Neural-network predictions for known or invented materials (not first-principles results).

With ML-r2SCAN, we obtain for Au₄TiS₈ in F4̄3m, #216 an effective mass of holes of 1.48 m_e.